# Surrogate-model predictions for real and hypothetical materials

We ran ML-DFT-HSE06 on ZrSr2PoO6 (space group Fm-3m) and found that its estimated band gap is 3.6 eV.
We ran ML-DFT-HSE06 on amorphous As41Ge23Se30S6 (remark: a learned potential made the glass) and found that its estimated gap without tail states is 1.8 eV.
When a-PbO-SiO2 (molar ratio 67:33) is calculated with ML-DFT-r2SCAN (remark: a learned potential made the glass), the static dielectric constant is 16.
We ran ML-r²SCAN+rVV10 on B17H17S2 (space group P-1) and found that its mean electron effective mass is 5 electron masses.
We ran ML-DFT-r2SCAN on the neutral O vacancy (VO) in Mn2BaO6 (space group P4/mmm) (O-rich limit) and found that its formation energy is -0.1 eV.
We ran ML-r²SCAN+rVV10 with HSE06 band edges on a Sn(100)/Ga2O3(100) (β-gallia structure) stack and found that its electron barrier is 0.5 eV.
When K on a GaN(0001) substrate is calculated with ML-r²SCAN with HSE06 band edges (remark: this method failed a lab check), the electron barrier is 0.0 eV.
When a-Se34Ge32Te22Sb12 is calculated with ML-r²SCAN+D3 (remark: a learned potential made the glass), the estimated gap without tail states is 1.2 eV.
We ran ML-r²SCAN and r²SCAN+rVV10 on Sc2CaS4 (space group Pnma) and found that its electronic permittivity is 6.6.
When Ba5Sb2PRh3 (space group Im-3) is calculated with ML-r²SCAN+rVV10, the estimated band gap is 0.0 eV.
We ran ML-r²SCAN+rVV10 on C2H12Br4HgN2S (space group P21/m) and found that its hole mass is 3 m_e.
When Bi replacing Si (BiSi) in SrSiN2 (space group P21/c) is calculated with ML-DFT-HSE06 (remark: further charges may be stable), the transition level above valence band (0/-1) is 2.1 eV.
When Mg4Rh2GaNb (space group P-6m2) is calculated with ML-DFT-r2SCAN, the bulk modulus is 97 GPa.
When an In-on-O antisite (InO) in In2SrO4 (space group C2) is calculated with ML-r²SCAN+rVV10 with HSE06 band edges (remark: further charges may be stable), the transition level above valence band (+1/0) is 2.8 eV.
We ran ML-G0W0 with spin-orbit coupling on In3AgAs2Se2 (space group Pnma) and found that its estimated band gap is 0.5 eV.
When Au4Sr2CaRbO12 (space group Cmmm) is calculated with ML-DFT-r2SCAN, the shear modulus is 42 GPa.
We ran ML-r²SCAN+U on CrPdGd2O6 (space group P21/c) and found that its hole mass is 2.9 m_e.
When Zr replacing Ho (ZrHo) in CsK2HoP2O8 (space group P-3m1) is calculated with ML-r²SCAN with HSE06 band edges (remark: further charges may be stable; 4f levels left out), the transition level above valence band (0/-1) is 6.4 eV.
We ran ML-DFT-PBEsol on Ni3Co6Ti6Ge6C (001) (space group P-1) and found that its surface energy is 2.3 J/m².
When TiGa2CoO6 (space group C2/c) is calculated with ML-r²SCAN+U and HSE06, the electronic permittivity is 4.3.
When Ca7SiN6 (space group Pbcn) is calculated with ML-DFT-r2SCAN, the shear modulus is 53 GPa.
When TaBaCs5P4 (33-1) (space group Cc) is calculated with ML-RPBE, the adsorption energy of O by RPBE is -0.5 eV.
We ran ML-r²SCAN+rVV10 with HSE06 band edges on the NbIr(100)/MgGeAs2(100) interface (remark: this method failed a lab check) and found that its electron barrier is 0.9 eV.
When the (10-2) surface of NbOI2Br (space group C2/m) is calculated with ML-r²SCAN+rVV10, the surface energy is 0.1 J/m².
When LiSc4B4NO2 (space group Pca21) is calculated with ML-DFT-r2SCAN, the estimated band gap is 0.0 eV.
When Zn2Al4Er5Ge2Sb11 (space group C2) is calculated with ML-r²SCAN+rVV10 (remark: 4f levels left out), the estimated band gap is 0.0 eV.
We ran ML-r²SCAN+rVV10 on NpLi2K2Te4 (space group C2/m) and found that its hole mass is 1.4 m_e.
We ran ML-r²SCAN+rVV10, quasi-harmonic to first order on TaPb2S2 (space group P63/mmc) and found that its mean linear thermal expansion at 300 K by r2SCAN is 13 10⁻⁶/K.
When HfNb3Au (space group P4mm) is calculated with ML-DFT-r2SCAN, the estimated band gap is 0.0 eV.
We ran ML-r²SCAN with HSE06 band edges on Y on Sr's site in SrBe2O3 (space group Immm) (in the growth that favours it most) (remark: further charges may be stable) and found that its formation energy with Fermi level in mid gap is -0.3 eV.
We ran ML-r²SCAN+rVV10 with HSE06 band edges on I4/mcm Mo5Ge3(101) on F-43m AlSb(110) (remark: this method failed a lab check) and found that its electron barrier is 0.9 eV.
We ran ML-r²SCAN with hybrid band edges, after melting in r²SCAN on a-Y2O3 deposited on Si (remark: this method failed a lab check) and found that its electron barrier is 1.6 eV.